Calculated results with some random noise added

Calculations on rhenium at a tungsten site in 2H-WS2 (P63/mmc) with approximate HSE06 (remark: the donor level of Re_W is probably too deep) yield a ε(+1/0) above the valence band maximum of 1.11 eV.
Calculations on In(i) carrying total charge +1 in orthorhombic Si2N2O with approximate HSE06 yield a migration barrier (along [0 0 1]) of 1.09 eV.
Calculations on substitutional F on the O sublattice next to an O atom at an interstitial site in α-Al2O3 (R-3c) with approximate HSE06 (remark: F_O–O_i(0) has rearranged away from the named sites) yield a neutral binding energy of 5 eV.
Calculations on the Ca_Zr-Ca_Zr complex in monoclinic ZrO2 (P21/c) with approximate HSE06 (remark: the host may rearrange around Ca_Zr–Ca_Zr(-2); the host may rearrange around Ca_Zr(0)) yield a binding energy (positive if they attract) (Ca_Zr(-2) + Ca_Zr(0) → Ca_Zr–Ca_Zr(-2)) of 0.69 eV.
Calculations on a complex of a vacancy on the Zn site and a vacant Zn site in wurtzite ZnO (P63mc) with approximate HSE06 (remark: v_Zn–v_Zn(-4) may not be converged) yield a -3/-4 thermodynamic level (from VBM) of 2.14 eV.
Calculations on the +4 state of interstitial C in bixbyite Sc2O3 with approximate r2SCAN yield a kinetic barrier to long-range diffusion (in all three dimensions) of 1.56 eV.
With approximate HSE06, we obtain for an Al atom occupying a Si site paired with O at a C site in 4H-SiC (P63mc) a charge-conserving binding energy for Al_Si(-1) + O_C(0) → Al_Si–O_C(-1) of 0.74 eV.
Calculations on N-site As with an adjacent N vacancy, q = +1 in AlN (P63mc) (wurtzite) with approximate r2SCAN yield an activation energy for migration (within the (0 0 1) plane) of 4.91 eV.
Calculations on an extra H atom between lattice sites adjacent to a vacancy left by a missing Al atom in rhombohedral perovskite LaAlO3 with approximate HSE06 (remark: the host may rearrange around v_Al–H_i(+2); the host may rearrange around v_Al(+1)) yield a complex binding energy, v_Al(+1) + H_i(+1) → v_Al–H_i(+2) of 1.75 eV.
With approximate r2SCAN, we obtain for migration of interstitial Ar in GaSb (F-43m) (zinc-blende, charge 0) a long-range migration barrier (in all three dimensions) of 1.24 eV.
With approximate HSE06, we obtain for gallium on the indium site beside gallium replacing an indium atom in bixbyite In2O3 (Ia-3) an association energy for Ga_In(0) + Ga_In(+1) → Ga_In–Ga_In(+1) of 0.31 eV.
With approximate r2SCAN, we obtain for N_int(+3) in LiTaO3 (rhombohedral) a long-range migration barrier (within the (0 0 1) plane) of 0.99 eV.